# Values estimated by a neural network for known or invented materials

BaAu4Rh6 (P21/m)
functional: ML-DFT (r2SCAN)
ωp: 3.04 eV

Tb10V2Sn3Pt5 (P-62c)
functional: ML-DFT (r2SCAN)
ωp: 1.58 eV

orthorhombic Cu2SnAs (No. 38)
functional: ML-DFT (r2SCAN)
ωp: 6.56 eV

rhombohedral TaMoOC (No. 166)
functional: ML-DFT (r2SCAN)
ωp: 3.96 eV

Ta5In2 (R-3m)
functional: ML-DFT (r2SCAN)
ωp: 3.50 eV

rhombohedral LaTiWC4 (No. 160)
functional: ML-DFT (r2SCAN)
ωp: 2.97 eV

monoclinic Ba2Pd6BiSb (No. 12)
functional: ML-DFT (r2SCAN)
ωp: 2.80 eV

triclinic In8Fe6Co15Pt6 (No. 1)
functional: ML-DFT (r2SCAN)
ωp: 4.05 eV